Surrogate-model predictions

crystal; functional; remark; work of separation [J/m²]
Ce(001) deposited on Pd-terminated PdCoO2(0001); estimated r²SCAN+rVV10; this method has passed no lab check, and failed one on pairs that react; 4.87
Pb(111) on Mo-ended Mo3Si(110) (A15 structure); estimated r²SCAN+rVV10; this method has passed no lab check, and failed one on pairs that react; 2.52
I41/amd YSi2(001) on Pm-3m NdHg(111); estimated r²SCAN+rVV10; -; 2.08
Ti2GaC(0001)/ZrB12(110); estimated r²SCAN+rVV10; -; 5.61
Ni2Si(001)/GaSe(0001) (P63/mmc); estimated r²SCAN+rVV10; this method failed a lab check: work of separation; 0.69
Ti8C5(01-12)/AcOCl(001); estimated r²SCAN+rVV10; this method failed a lab check: work of separation; 0.54
Im-3m Ir3Ge7(110) on Fm-3m LiI(100); estimated r²SCAN+rVV10; this method failed a lab check: work of separation; 0.52
FeAl3Si2(100)/LaBO3(011); estimated r²SCAN+rVV10; this method failed a lab check: work of separation; 1.06
HfSiO4(100)/CsF(110); estimated r²SCAN+rVV10; -; 0.78
hexagonal NbN(10-12)/YRh2(100); estimated r²SCAN+rVV10; -; 3.72
HoAs(100)/K2MgH4(001); estimated r²SCAN+rVV10; this method failed a lab check: work of separation; 0.64
LaTe(100)/Ba2Nb5O9(001); estimated r²SCAN+rVV10; -; 1.16